Estimates for ideal, clean interfaces

[estimated r2SCAN+rVV10] cubic indium antimonide (111)A on palmierite-type Ba3P2O8(0001): work of interfacial separation = 0.45 J/m^2
[estimated r2SCAN+rVV10] P-4m2 AlInP2(100) [zincblende (110)] on Fddd Ag2SeO4(011): work of interfacial separation = 1.7 J/m^2
[estimated r2SCAN+rVV10] α-Al(111) on orthorhombic Zr3AlN(001): work of interfacial separation = 2.55 J/m^2
[estimated r2SCAN+rVV10] cubic ZrIr3(100) on cubic Hg3S2Cl2(100) (remark: this method failed a lab check: work of separation): work of interfacial separation = 3.05 J/m^2
[estimated r2SCAN+rVV10] cerium(111)–tungsten disilicide (101) interface (remark: this method has passed no lab check, and failed one on pairs that react): work of separation (WoS) = 3.25 J/m^2
[estimated r2SCAN+rVV10] P63mc Ru7B3(11-20) on P63/mmc Lu(0001): work of interfacial separation = 4.9 J/m^2
[estimated r2SCAN+rVV10] rhombohedral strontium cyanamide (01-12) on monoclinic lanthanum tantalate (100): work of interfacial separation = 1.37 J/m^2
[estimated r2SCAN+rVV10] orthorhombic lanthanum ferrite (110) on trigonal strontium metaantimonate (11-20): work of interfacial separation = 2.16 J/m^2
[estimated r2SCAN+rVV10] orthorhombic V3B4(001) on cubic indium phosphide (110) (remark: this method failed a lab check: work of separation): work of interfacial separation = 2.74 J/m^2
[estimated r2SCAN+rVV10] L21 Co2FeAl(110) on tetragonal Rb2HgO2(001) (remark: this method failed a lab check: work of separation): work of interfacial separation = 0.33 J/m^2
[estimated r2SCAN+rVV10] tetragonal PdHg(101) on α-Al(100): work of interfacial separation = 2.53 J/m^2
[estimated r2SCAN+rVV10] Os(0001) on LaScO3(010) (orthorhombic perovskite structure) (remark: this method failed a lab check: a work of adhesion's change between two substrates): work of separation (WoS) = 1.47 J/m^2
[estimated r2SCAN+rVV10] P63/mmc WS2(0001) on P-3m1 Cs2PtC2(10-10): work of interfacial separation = 0.31 J/m^2
[estimated r2SCAN+rVV10] R-3m KDyS2(10-14) on Cmcm BaCu4S3(011): work of interfacial separation = 0.8 J/m^2
[estimated r2SCAN+rVV10] rhodium(001)–TaN-terminated ε-TaN-structured tantalum nitride (0001) interface (remark: this method has passed no lab check, and failed one on pairs that react): work of separation (WoS) = 3.25 J/m^2
[estimated r2SCAN+rVV10] Ag(001) on LaGaO3(100) (orthorhombic perovskite structure) (remark: this method failed a lab check: a work of adhesion's change between two substrates): work of separation (WoS) = 0.92 J/m^2
[estimated r2SCAN+rVV10] Fm-3m Ni(111) on P42/nmc Nb4O5(201): work of interfacial separation = 2.77 J/m^2
[estimated r2SCAN+rVV10] nickel(111)–lanthanum scandate (010) interface (remark: this method failed a lab check: a work of adhesion's change between two substrates): work of separation (WoS) = 1.44 J/m^2
[estimated r2SCAN+rVV10] hexagonal Ti2AlC(0001) on orthorhombic La2TiO5(001) (remark: this method failed a lab check: work of separation): work of interfacial separation = 2.43 J/m^2
[estimated r2SCAN+rVV10] P42/mnm CoGa3(100) on Fm-3m CeO2(111) (remark: this method failed a lab check: work of separation): work of interfacial separation = 1.28 J/m^2
[estimated r2SCAN+rVV10] Pt(001) on Si-ended Ti3SiC2(0001) (312 MAX structure) (remark: this method has passed no lab check, and failed one on pairs that react): work of separation (WoS) = 5.61 J/m^2
[estimated r2SCAN+rVV10] tetragonal CoGa3(100) on fcc copper(111): work of interfacial separation = 2.55 J/m^2
[estimated r2SCAN+rVV10] NaCl-type neodymium antimonide (100) on antiperovskite Ti3AlC(110): work of interfacial separation = 2.31 J/m^2
[estimated r2SCAN+rVV10] Fe(110) on TaB(111) (CrB structure) (remark: this method has passed no lab check, and failed one on pairs that react): work of separation (WoS) = 4.67 J/m^2
[estimated r2SCAN+rVV10] P6/mmm AlB2(0001) on P4/nmm NaMgAs(001) (remark: this method failed a lab check: work of separation): work of interfacial separation = 0.69 J/m^2
[estimated r2SCAN+rVV10] body-centered tetragonal indium(101) on bcc potassium(111): work of interfacial separation = 0.71 J/m^2
[estimated r2SCAN+rVV10] fcc cobalt(100) on orthorhombic Y3Ge5(011): work of interfacial separation = 3.36 J/m^2
[estimated r2SCAN+rVV10] Fd-3m NdMg2(110) on F-43m CuI(110) (remark: this method failed a lab check: work of separation): work of interfacial separation = 1.4 J/m^2
[estimated r2SCAN+rVV10] hexagonal cobalt(10-10) on hexagonal Zr5Si3(10-11): work of interfacial separation = 3.85 J/m^2
[estimated r2SCAN+rVV10] B27-TiB(001) on cubic niobium-tin(100): work of interfacial separation = 4.14 J/m^2
[estimated r2SCAN+rVV10] NaCl-type ThGe(100) on rock-salt lithium fluoride (100) (remark: this method failed a lab check: work of separation): work of interfacial separation = 0.47 J/m^2
[estimated r2SCAN+rVV10] cadmium(0001)–Ti-terminated Ti2AlC(0001) interface (remark: this method has passed no lab check, and failed one on pairs that react): work of separation (WoS) = 3.11 J/m^2